Estimates for ideal, clean interfaces

formula; functional; remark; work of separation [J/m²]
Cu(111) on NbN(110) (rock salt structure); ML-r2SCAN+rVV10; this method has passed no lab check, and failed one on pairs that react; 2.9
HfB12 (111)/Ni2In3 (01-11) junction; ML-r2SCAN+rVV10; -; 2.5
LiTl (110)/ZrCoBi (100) junction; ML-r2SCAN+rVV10; this method failed a lab check: work of separation; 1.5
FeNi (101)/FeAs2 (010) junction; ML-r2SCAN+rVV10; this method failed a lab check: work of separation; 2.6
F-43m BAs(110) on P4mm BaTiO3(110); ML-r2SCAN+rVV10; -; 1.5
Be(0001) on TiO2(001) (brookite structure); ML-r2SCAN+rVV10; this method failed a lab check: a work of adhesion's change between two substrates; 1.4
Y (0001)–SiC (11−20) (4H structure) interface; ML-r2SCAN+rVV10; this method failed its lab check; 3.3
CuSe2 (001)/Fe (100) junction; ML-r2SCAN+rVV10; -; 2.5
Ir (100)/SrNb2O6 (010) junction; ML-r2SCAN+rVV10; this method failed a lab check: work of separation; 1.5
P4/mbm Nb3Si2(100) on Ccce AuSn4(110); ML-r2SCAN+rVV10; -; 2.8
TiB (001)/Pt2B (0001) junction; ML-r2SCAN+rVV10; -; 4.3
ScPd3 (111)/Pd (100) junction; ML-r2SCAN+rVV10; -; 3.6